Compound & Theory & Remark & Result \\
\hline
I-4 ZnAl2Te4(100) on Fm-3m PbS(100) & ML-r2SCAN+rVV10 with HSE06 band edges & - & valence band lineup (ZnAl$_{2}$Te$_{4}$ measured from PbS) -1.77 eV \\
zinc-blende BeTe(110)/hexagonal ZnO(10$\bar{1}$0) & ML-r2SCAN+rVV10 with HSE06 band edges & - & valence band lineup (BeTe measured from ZnO) 2.18 eV \\
monoclinic Cu$_{2}$SiSe$_{3}$(010)/cubic BaSnO$_{3}$(110) & ML-r2SCAN+rVV10 with HSE06 band edges & - & valence band lineup (Cu$_{2}$SiSe$_{3}$ measured from BaSnO$_{3}$) 2.65 eV \\
P63mc ZnO(11-20) on Fd-3m Ge(110) & ML-r2SCAN+rVV10 with HSE06 band edges & - & valence band lineup (ZnO measured from Ge) -2.48 eV \\
orthorhombic BiInO$_{3}$(100)/cubic Si(111) & ML-r2SCAN+rVV10 with HSE06 band edges & - & valence band lineup (BiInO$_{3}$ measured from Si) -1.98 eV \\
Fddd Sc2Se3(001) on Fm-3m KH(110), fit 3 & ML-r2SCAN+rVV10 with HSE06 band edges & - & valence band lineup (Sc$_{2}$Se$_{3}$ measured from KH) 1.15 eV \\
tetragonal InGaP$_{2}$(100) [zincblende (110)]/PbFCl-type LaSF(001), coincidence cell 2 & ML-r2SCAN+rVV10 with HSE06 band edges & - & valence band lineup (InGaP$_{2}$ measured from LaSF) 1.79 eV \\
trigonal HfS$_{2}$(0001)/zinc-blende ZnTe(110) & ML-r2SCAN+rVV10 with HSE06 band edges & - & valence band lineup (HfS$_{2}$ measured from ZnTe) -1.34 eV \\
P-3m1 CaMg2Sb2(0001) on P42/mnm MgF2(100) & ML-r2SCAN+rVV10 with HSE06 band edges & - & valence band lineup (CaMg$_{2}$Sb$_{2}$ measured from MgF$_{2}$) 7.04 eV \\
cubic BaZrO$_{3}$(110)/orthorhombic KCuO$_{2}$(010) & ML-r2SCAN+rVV10 with HSE06 band edges & - & valence band lineup (BaZrO$_{3}$ measured from KCuO$_{2}$) -0.83 eV \\
brownmillerite Ba$_{2}$In$_{2}$O$_{5}$(100)/hexagonal Si$_{3}$N$_{4}$(11$\bar{2}$0) & ML-r2SCAN+rVV10 with HSE06 band edges & - & valence band lineup (Ba$_{2}$In$_{2}$O$_{5}$ measured from Si$_{3}$N$_{4}$) 0.95 eV \\
tetragonal RuIn$_{3}$(001)/orthorhombic Bi$_{2}$SiO$_{5}$(100) & ML-r2SCAN+rVV10 with HSE06 band edges & - & valence band lineup (RuIn$_{3}$ measured from Bi$_{2}$SiO$_{5}$) 2.80 eV \\
tetragonal PrSF(001)/rock-salt MgO(100) & ML-r2SCAN+rVV10 with HSE06 band edges & 4f levels left out & valence band lineup (PrSF measured from MgO) -0.50 eV \\
cubic YNiBi(100)/tetragonal AcOCl(001) & ML-r2SCAN+rVV10 with HSE06 band edges & - & valence band lineup (YNiBi measured from AcOCl) 4.59 eV \\
C-type Pr$_{2}$O$_{3}$(110)/CsCl-type TlCl(110) & ML-r2SCAN+rVV10 with HSE06 band edges & 4f levels left out & valence band lineup (Pr$_{2}$O$_{3}$ measured from TlCl) -0.90 eV \\
orthorhombic ScAlN$_{2}$(010) [wurtzite (10-10)]/cubic AgCl(100), coincidence cell 2 & ML-r2SCAN+rVV10 with HSE06 band edges & - & valence band lineup (ScAlN$_{2}$ measured from AgCl) 0.38 eV \\
cubic GaSb(110)/orthorhombic SrGd$_{2}$O$_{4}$(100) & ML-r2SCAN+rVV10 with HSE06 band edges & 4f levels left out & valence band lineup (GaSb measured from SrGd$_{2}$O$_{4}$) 2.16 eV \\
I-4 ZnIn2Te4(100) on P4/nbm BaAl2Te4(100) & ML-r2SCAN+rVV10 with HSE06 band edges & - & valence band lineup (ZnIn$_{2}$Te$_{4}$ measured from BaAl$_{2}$Te$_{4}$) 0.34 eV \\
cubic LiBr(100)/tetragonal SnO$_{2}$(100) & ML-r2SCAN+rVV10 with HSE06 band edges & - & valence band lineup (LiBr measured from SnO$_{2}$) 1.76 eV \\
cubic SrTe(100)/rhombohedral KPrO$_{2}$(10$\bar{1}$4) & ML-r2SCAN+rVV10 with HSE06 band edges & 4f levels left out & valence band lineup (SrTe measured from KPrO$_{2}$) 1.56 eV \\
tetragonal AgYTe$_{2}$(100)/cubic GaAs(100) & ML-r2SCAN+rVV10 with HSE06 band edges & - & valence band lineup (AgYTe$_{2}$ measured from GaAs) 0.10 eV \\
pyroxene-type BiGaO$_{3}$(001)/cubic BaSnO$_{3}$(100) & ML-r2SCAN+rVV10 with HSE06 band edges & - & valence band lineup (BiGaO$_{3}$ measured from BaSnO$_{3}$) 0.87 eV \\
cubic Si(100)/cubic CsF(100) & ML-r2SCAN+rVV10 with HSE06 band edges & - & valence band lineup (Si measured from CsF) 4.25 eV \\
orthorhombic Rb$_{2}$ZnCl$_{4}$(010)/rhombohedral LaAlO$_{3}$(10$\bar{1}$4) & ML-r2SCAN+rVV10 with HSE06 band edges & - & valence band lineup (Rb$_{2}$ZnCl$_{4}$ measured from LaAlO$_{3}$) -0.99 eV \\
cubic KZnF$_{3}$(110)/tetragonal K$_{2}$HgO$_{2}$(110) & ML-r2SCAN+rVV10 with HSE06 band edges & - & valence band lineup (KZnF$_{3}$ measured from K$_{2}$HgO$_{2}$) -2.66 eV \\
I41/amd HfSiO4(100) on P3221 SiO2(10-10), fit 3 & ML-r2SCAN+rVV10 with HSE06 band edges & - & valence band lineup (HfSiO$_{4}$ measured from SiO$_{2}$) 0.34 eV \\
trigonal MgBr$_{2}$(0001)/cubic HfO$_{2}$(110) & ML-r2SCAN+rVV10 with HSE06 band edges & - & valence band lineup (MgBr$_{2}$ measured from HfO$_{2}$) -1.74 eV \\
monoclinic Mg$_{3}$P$_{2}$O$_{8}$(011)/tetragonal SnO$_{2}$(100) & ML-r2SCAN+rVV10 with HSE06 band edges & - & valence band lineup (Mg$_{3}$P$_{2}$O$_{8}$ measured from SnO$_{2}$) 0.14 eV \\
cubic PbTiO$_{3}$(100)/trigonal BaMg$_{2}$Bi$_{2}$(0001) & ML-r2SCAN+rVV10 with HSE06 band edges & - & valence band lineup (PbTiO$_{3}$ measured from BaMg$_{2}$Bi$_{2}$) -2.96 eV \\
trigonal CuScS$_{2}$(11$\bar{2}$0)/rhombohedral SrCN$_{2}$(01$\bar{1}$2) & ML-r2SCAN+rVV10 with HSE06 band edges & - & valence band lineup (CuScS$_{2}$ measured from SrCN$_{2}$) 1.62 eV \\
tetragonal Zr$_{3}$GeO$_{8}$(001)/orthorhombic Ca$_{2}$SnO$_{4}$(010) & ML-r2SCAN+rVV10 with HSE06 band edges & - & valence band lineup (Zr$_{3}$GeO$_{8}$ measured from Ca$_{2}$SnO$_{4}$) -0.28 eV \\
cubic ZnSe(110)/half-Heusler YNiSb(110) & ML-r2SCAN+rVV10 with HSE06 band edges & - & valence band lineup (ZnSe measured from YNiSb) -1.47 eV \\